Estimates, from a fitted model

Columns: ML-estimated dielectric constant; ML-estimated Debye temperature θ_D [kelvin]; ML-estimated atomic volume [Å³]; ML-estimated Vickers hardness H_V [HV]; ML-estimated band-gap energy [electron volts]
Hg4MgP2S5Se5 is 16 179 25 162 2.19
Ca2P1.5Mn0.5Se6 (P21/c) is 12 218 25 201 2.10
MgF1.92H0.08 is 5.4 615 10.7 406 11.80
Cd5FeO8 is 14 338 12.8 599 1.72
Te2BrCl2 is 12 145 31 93 1.79
Yb3AsOCl4 is 13 212 23 285 1.49
CsCe2SiBO7 is 13 385 14.7 925 3.63
B3BiNb3O12 is 28 503 11.2 1287 2.97
NbTiRhO6 is 32 557 10.9 1104 1.75
BeGeAs2 is 12 410 19.6 886 1.44
Ni(NH3)CO3 is 5.4 442 9.0 278 3.91
Sr3In(BO3)3 is 10 441 12.4 572 4.88
Rb5B2P3O13 is 6.0 328 15.2 306 7.05
Gd2MgMnO6 is 19 477 11.2 1030 2.63
CaBiIO2 is 16 202 22 213 3.21
Sr0.1Zn0.9O is 10 391 12.6 514 3.19